Surrogate-model predictions

α-quartz silicon(IV) oxide [No. 154], complex of rhenium at the silicon position and a vanadium interstitial defect / surrogate DFT-HSE06 (remark: shallow levels aren't counted) / (0/1-) acceptor level above the valence band 6.64 eV
wurtzite AlN, H_i interstitial beside a Be_i interstitial / estimated HSE06 (remark: shallow levels aren't counted) / transition level above valence band (+1/-1) 4.77 eV
hexagonal GaN, one P atom in place of a host N atom next to one Ni atom in an interstitial position / estimated HSE06 (remark: shallow levels aren't counted) / ε(+1/0) above the valence band maximum 1.87 eV
alpha-Al2O3 [R-3c], F on O's site next to S on O's site / surrogate HSE06 (remark: shallow levels aren't counted) / thermodynamic +2/+1 level above the valence band 1.29 eV
cubic Sc2O3 [Ia-3], Ca on the Sc sublattice and Zr substituting for Sc side by side / ML-estimated HSE06 (remark: shallow levels aren't counted) / ε(+1/0) referenced to the valence band edge 0.41 eV
polar orthorhombic HfO2, N at an interstitial site and a single Br atom replacing O side by side / surrogate HSE06 (remark: shallow levels aren't counted) / ε(0/-2) above the valence band maximum 5.27 eV
4H-SiC [P63mc], Si on C's site next to interstitial vanadium (V, which isn't a vacancy) / surrogate HSE06 (remark: shallow levels aren't counted) / (2+/1+) double donor level above the valence band 1.58 eV
rutile GeO2, nearest-neighbour configuration of Mo at a site normally held by Ge and one F atom in place of a host O atom / ML-HSE06 (remark: shallow levels aren't counted) / transition level for +2/+1 relative to the VBM 2.37 eV
β-Ga2O3, B on Ga's site next to a vacancy of O / surrogate HSE06 (remark: shallow levels aren't counted) / position of the +2/0 level above the VBM 3.29 eV
bixbyite In2O3, 1NN complex of substitutional K on the In site with the F_O substitutional defect / ML-HSE06 (remark: shallow levels aren't counted) / transition level above valence band (0/-1) 0.73 eV
tetragonal SrTiO3, Fe atom occupying a Ti site next to a Si atom occupying a Sr site / surrogate HSE06 (remark: shallow levels aren't counted) / ε(0/-1) referenced to the valence band edge 3.08 eV
zinc-blende ZnSe [F-43m], vacancy on the Zn site paired with a Cu interstitial / ML-HSE06 (remark: shallow levels aren't counted) / ε(+1/-1) above the valence band maximum 0.27 eV
Hf0.5Zr0.5O2 in hafnia's polar orthorhombic form, with Hf and Zr in alternate (001) planes, La substituting for Zr next to the V_Hf defect / estimated HSE06 (remark: shallow levels aren't counted) / transition level above valence band (-1/-2) 1.89 eV